Every entry in this file is a machine-learned estimate of what the listed functional would return, not a calculated or measured result. Some random noise has been added.

For an interstitial Ta atom added to a vacancy with four In on neighbouring lattice sites in silicon, we find the estimated HSE06 sequential binding energy (energy with which the preformed neutral cluster holds one further neutral interstitial) to be 0.7 eV.
According to estimated r2SCAN, the energy of segregation (dopant at the optimal interface site minus dopant in the semiconductor) for substitutional Ga on the Ge site at the CaGe (CrB type)/Ge(001) interface (remark: an idealized interface) equals -0.3 eV.
Entry for a defect pair in silicon with Nb occupying one Si site next to the Sr_Si substitutional defect: estimated HSE06 binding energy (cost of moving the two defects far apart, all species neutral) = 3.6 eV.
The estimated HSE06 functional places the defect-pair binding energy for the 1NN complex of the Li interstitial with the Cr_i defect in germanium (remark: all defects neutral) at about 0.8 eV.
System: an interface between Mo3Si and Si(110) containing an extra Na atom between lattice sites (remark: an idealized interface); functional: estimated r2SCAN; interfacial segregation energy: -0.9 eV.
Estimated r2SCAN+rVV10 predicts the relaxed work of separation for Co2Si-type Ni2Si(210) covered first with H at an areal density of 6.4 nm^-2 and then with CuAu(101) (remark: this method has passed no lab check, and failed one on pairs that react) to be about 2.2 J/m2.
Density functional theory with estimated r2SCAN puts the dopant segregation energy (positive if the dopant prefers the semiconductor interior to every interface site) for a substitutional Zn atom placed at the PdTe2-on-SiGe(110) interface (remark: an idealized interface) at -1.3 eV.
For Bi on the Si sublattice at the plane of contact between Mo3Si (A15) and Si(110) (remark: an idealized interface), the estimated r2SCAN dopant segregation energy (best interface site relative to the semiconductor interior, negative if the interface is preferred) is -0.9 eV.
Applied to the Pb(111)/B-ended TaB2(0001) (aluminium diboride structure) junction incorporating N at an areal density of 9.4 nm^-2 (remark: not checked against measurements), estimated r2SCAN gives the interfacial work of separation as 0.1 J/m².
Q: What is the estimated r2SCAN work of separation (relaxed separated slabs minus the joined interface, per unit area, with the impurity on its preferred side) for Ta2O5(100) (B-type pentoxide structure) covered first with a sheet density of 1.2e15 H atoms per cm² and then with Co(0001) (remark: not checked against measurements)? A: about 0.1 J/m2.
At the estimated HSE06 level, the pair binding energy (energy of the isolated neutral defects minus that of the neutral pair) for an extra Au atom between lattice sites and interstitial N side by side in Ga2O3 is 1.3 eV.
When the Sc (hcp)/Ge(001) interface with one P atom in place of a host Ge atom (remark: an idealized interface) is treated with estimated r2SCAN, the interfacial dopant segregation energy is -1.4 eV.
Applied to a pair of adjacent defects in 3C-SiC comprising one Mn atom in an interstitial position and the Ag interstitial, estimated HSE06 gives the neutral binding energy (referenced to the two isolated neutral defects, positive if pairing is favoured) as 2.34 eV.
For the segregation energy (minimum dopant energy over interface sites minus its energy within the semiconductor) for a single Zn interstitial at the interface of amorphous HfO2 on Si(001) (remark: an idealized interface; a learned potential made the glass), the estimated r2SCAN value is about -2.3 eV.
The value we adopt for the estimated r2SCAN work of separation of In(101) deposited over 3.9e14 atoms/cm² of C on Hf-ended HfB2(0001) (aluminium diboride structure) (remark: not checked against measurements) is 2.4 J/m².
At the estimated r2SCAN level, the dopant segregation energy for Bi at a site normally held by Si where YPt2 meets Si(110) (remark: an idealized interface) is about -1.6 eV.
For a defect pair in SiGe, ordered as zinc blende (the real alloy is random) with the Na-on-Ge substitution next to Fe substituting for Si, we find the estimated HSE06 pair stabilization energy (energy saved by combining two neutral defects into a neutral complex) to be 1.6 eV.
